All values below are estimates from a machine-learned model of what the named method would give, not calculations or measurements. Some random noise has been added.

For magnesium occupying one Ge site at the Ge(110) face beneath a layer of Lu$_3$Si$_5$ (AlB2 type with ordered vacancies) (remark: an idealized interface), the interfacial segregation energy at the ML-estimated r2SCAN level of theory is -1.89 eV.
Result for one platinum atom in an interstitial position in the interfacial region of Pd/Si(110) (remark: an idealized interface), ML-estimated r2SCAN level, best-site segregation energy: -2.8 eV.
Within ML-estimated r2SCAN, the dopant segregation energy for a substitutional beryllium atom sitting between the amorphous HfO$_2$ film and the Si(001) surface (remark: an idealized interface; a learned potential made the glass) comes to -0.3 eV.
Method: ML-estimated r2SCAN; property: energy of segregation (dopant at the optimal interface site minus dopant in the semiconductor); structure: a substitutional antimony atom at the interface that SiGe(001) forms with Ti$_2$Pd (relaxed from COD 1522585) (remark: an idealized interface); value: about -0.8 eV.
